{"formula": "C14H12O4S", "sg": "Cc", "case": "S antisite on the O site", "xc": "ML-HSE06", "remark": "further charges may be stable", "(+1/0) thermodynamic transition level above the valence band edge [eV]": 0.26}
{"formula": "SrPdP(111) slab", "sg": "P4/nmm", "xc": "ML-r²SCAN", "workfunction [eV]": 3.31}